# Machine-learning estimates

Formula & Space group & Theory & Predicted band gap [eV] \\
\hline
MgV4O8 & P-1 & ML-r2SCAN+U & 0.6 \\
EuGd2ZnO5 & P2_1/c & ML-r²SCAN & 0.4 \\
Ta6CuB6Mo3Pd3 & P-4 & ML-r²SCAN & 0.0 \\
MgTi2N & P6_3/mmc & ML-r²SCAN & 0.0 \\